ML-r2SCAN with HSE06 band edges predicts that interstitial H in NbON (P2_1/c) (Δμ at the growth limit of lowest defect ΔH_f) (remark: further charges may be stable) has a defect formation enthalpy with the Fermi energy at midgap of 0.55 eV.
ML-r²SCAN predicts that Dy2NiMg3 (R-3m) has a heat of formation of -0.15 eV atom⁻¹.
ML-r²SCAN gives C12H20O4 (P21) an estimated E_gap of 5.37 eV.
ML-HSE predicts that a (001) slab of Ni3Mo2O8(RuO3) (C2/m) (from the bulk band edges) has an ionisation energy of 7.65 eV.
ML-HSE predicts that Zn vacancy in ZnSc2Se2S2 (P1) (remark: further charges may be stable) has an ε(0/−) − E_v of 0.31 eV.
ML-r2SCAN+rVV10 gives the molybdenum ditelluride (0001) (P6_3/mmc)/ScPd3(100) (Pm-3m) interface (remark: this method failed a lab check) a work per unit area to separate the interface into two free surfaces of 1.45 J/m2.
ML-r²SCAN gives MnPd4 (Fmmm) a Drude plasma energy ħΩ_p of 4.38 eV.
an ML model of a learned potential gives amorphous Al0.47Si0.34Ta0.14Ti0.05O1.835 a mass per unit volume of 3.32 g/cm3.
ML-HSE gives In3Pb2Bi (P2_1/m) an estimated E_gap of 0.00 eV.
ML-r²SCAN predicts that Sc2Mn4Nb5VGa8Ru2 (P4/nmm) has an estimated E_gap of 0.00 eV.
ML-r2SCAN+rVV10 predicts that a stack of two ZrSe monolayers (remark: this method failed a lab check) has an energy per unit area required to separate the layers of 0.483 J/m2.
ML-r²SCAN gives CoGeTe (P21) an average electron effective mass of 1.70 m_0.
ML-r2SCAN+rVV10 gives P2GeSe4 (R-3m) an average electron effective mass of 0.203 m_0.
an ML model of a dielectric-dependent hybrid + spin-orbit coupling gives Ba0.5Sr0.5Zr0.5Sn0.5O3/Ba0.5Pb0.5Zr0.5Hf0.5O3 on Ba0.5Pb0.5Zr0.5Hf0.5O3(001) (remark: this method failed a lab check) a valence band offset ΔE_v (positive if lower in the second layer) of -0.91 eV.
ML-r2SCAN with HSE06 band edges predicts that an Al substitutional on Si in MgSiP2 (Pna2_1) (Δμ at the growth limit of lowest defect ΔH_f) (remark: further charges may be stable) has a defect formation enthalpy with the Fermi energy at midgap of 0.35 eV.
ML-r²SCAN gives amorphous LaSiOxNy (La:Si = 81:19, O:N = 68:32) (remark: a learned potential made the glass) an estimated band gap E_g including band-tail states of 2.63 eV.